Estimates, from a fitted model

# ML-estimated formation enthalpy [eV/atom]; ML-estimated linear coefficient of thermal expansion [10⁻⁶/K]; ML-estimated modulus of elasticity [GPa]
CsV3O8 -2.41, 17.5, 62
LuDy -0.09, 9.7, 66
orthorhombic IrGdO₃ (Pnma, #62) -2.31, 7.2, 185
Cd₃ZrS₂Br₆ -1.22, 21.4, 29.7
GaRh₂Ti -0.88, 10.7, 230
Pd₂ZnMn -0.53, 15.4, 113
tetragonal CeRb₂I₆ (I4/mmm, #139) -1.61, 29.7, 14.3
Rh₀.₃Pd₀.₇ 0.04, 11.0, 195
Ni₄Cr₃ -0.01, 12.0, 242
Sc2Ge2S7 -1.20, 8.9, 59
FeSiPd₂ -0.46, 14.5, 132
Mn₂Si -0.33, 13.3, 249
MoHg₂ 0.22, 16.7, 109
Pb₂Nb₃I₄Cl₁₅ -1.17, 27.2, 19.7
Li2Os2 -0.01, 13.2, 190
Sr13Ge14 -0.65, 17.0, 72
SeF₆ -1.62, 35.3, 10.6
cubic Cd₆Pr (Pm3̄m, #221) -0.25, 19.6, 71
FeI₃ -0.30, 28.2, 20.1
CeLiH₄ -0.60, 19.5, 85
Li₈P -0.27, 36.7, 23.0
Ag₃Yb₃CF₁₃ -2.99, 16.2, 65
Pb₀.₈₄Bi₀.₁₆ -0.03, 24.3, 27.3
NO₃ -0.03, 34.8, 15.5